Estimates, from a fitted model

Columns: ML-estimated highest phonon frequency ω_max [cm-1]; ML-estimated ΔH_f [eV/atom]
Sb3GaO6 760, -1.6
NbBiF8 740, -2.8
Cs6Ti3BiI21 220, -1.2
ordered Ba0.5Sr0.5F2 310, -4.2
Pd2O 500, -0.33
GaNiO2 670, -1.6
LiSiSN 850, -1.2
ZnCoF8 680, -1.7
TaH8N4I 3400, -0.42
orthorhombic Cr4Sb2O9 (#55) 750, -2.0
PbZr0.08Ti0.92O3 770, -2.5
Cs5Mn2Sb3 230, -0.51
NdCuPIrO7 1100, -2.1
Mg0.994Cr2.56Al0.003O3.441 590, -2.2
monoclinic La2NiSnO6 (#14) 680, -2.8
BaCu3Ti4O12 740, -2.6